# Surrogate-model predictions (not first-principles results)

According to ML-r²SCAN+rVV10 with HSE06 band edges, monolayer α-In2Se3 (tetrahedral In down) on Pb(110) (remark: this method failed a lab check) has an n-type Schottky barrier height of 0.15 eV.
According to ML-r²SCAN+rVV10 with HSE06 band edges, monolayer MoSSe (Se side down) on NiTe2 (remark: this method failed a lab check) has an n-type Schottky barrier height of 0.96 eV.